Estimates, from a fitted model

Columns: ML-estimated electron affinity E_A [eV]; ML-estimated volume per atom [Å³]; ML-estimated formation enthalpy [eV atom⁻¹]; ML-estimated energy gap [electron volts]
F$_{4}$Tc: 5.57, 13.06, -2.28, 2.5
F$_{2}$Te: 4.27, 18.07, -1.66, 3.1
Zn$_{1.58}$Sn$_{0.42}$N$_{2}$: 4.10, 12.15, -0.09, 1.5
In$_{6}$Mo$_{4}$O$_{23}$Sr$_{6}$: 2.87, 13.34, -2.42, 1.4
Ba$_{2}$Se$_{4}$TlTm: 2.25, 31.1, -1.88, 2.0
Mg$_{1.66}$Pb$_{0.34}$N$_{2}$: 2.44, 12.29, -0.53, 1.8
Zn$_{1.36}$Sn$_{0.64}$N$_{2}$: 4.33, 12.63, -0.14, 1.4
Sr$_{0.25}$Ba$_{0.75}$O: 0.68, 20.1, -2.89, 4.2
N$_{2}$Xe: 2.65, 24.2, 0.31, 4.1
Tb$_{0.2}$Nd$_{0.8}$S$_{1.96}$: 4.34, 21.7, -2.02, 1.9
SeSiSn: 4.05, 23.6, -0.29, 0.79
Fe$_{0.7}$Mg$_{0.3}$O: 1.98, 9.90, -1.95, 2.0
GeInNiP$_{3}$: 4.79, 19.04, -0.27, 0.72
Na$_{3}$P$_{4}$YZn$_{3}$: 2.31, 20.2, -0.72, 1.4
Sr2SiSe2S2: 2.12, 26.0, -1.74, 3.2
Zn$_{1.22}$Sn$_{0.78}$N$_{2}$: 4.17, 12.80, -0.15, 1.5
IrSe$_{1.88}$S$_{0.12}$: 4.81, 19.03, -0.40, 0.79
Cd$_{3}$As$_{1.42}$P$_{0.58}$: 4.01, 24.6, -0.16, 0.18
Zn$_{3.49}$Y$_{0.01}$As$_{1.88}$P$_{0.12}$: 3.89, 19.80, -0.25, 1.0
Cl$_{2}$HNa: 1.31, 21.2, -1.42, 7.7
Li$_{0.54}$Zn$_{0.2}$Ge$_{1.8}$Ga$_{0.46}$N$_{3}$: 3.56, 11.59, -0.48, 3.5
NaBr$_{0.3}$Cl$_{0.7}$: 0.82, 23.7, -2.05, 7.6
Cl$_{5}$LiSn: 4.54, 25.3, -1.41, 4.3
Br$_{3}$NO$_{6}$SiSn: 4.33, 21.0, -1.21, 3.3
BiCuSe$_{2}$: 4.34, 24.3, -0.31, 0.67
Yb$_{5}$Se$_{6.65}$Hf$_{0.35}$: 3.19, 25.5, -2.05, 1.3
PdRb: 1.79, 32.7, -0.02, 1.6
Au$_{3}$Na$_{3}$Pr$_{2}$Se$_{9}$: 3.74, 25.2, -1.01, 1.3
Ho$_{0.1}$Kr$_{0.9}$: 1.15, 43.1, -0.73, 8.3
Br$_{3}$Ge$_{10}$H$_{5}$N$_{14}$Sn: 3.51, 14.99, -0.28, 3.2
HgC6Br2N3Cl4: 3.65, 21.0, 0.11, 3.3
CH6NFeO3: 2.59, 8.68, -0.80, 3.1